Surrogate-model predictions

| Formula | Method | Remark | Work of separation W_sep [J m⁻²] |
|---|---|---|---|
| ThNi2(10-11) on tetragonal zirconia(001) | estimated r2SCAN+rVV10 | this method failed a lab check: work of separation | 1.75 |
| Nb2B3(010) on tantalum pentoxide (100) | estimated r2SCAN+rVV10 | this method failed a lab check: work of separation | 2.36 |
| titanium carbide (100) on In4Sn3O12(01-1) | estimated r2SCAN+rVV10 | this method failed a lab check: work of separation | 1.61 |
| potassium sulfide (111) on potassium oxide (111) | estimated r2SCAN+rVV10 | - | 0.3 |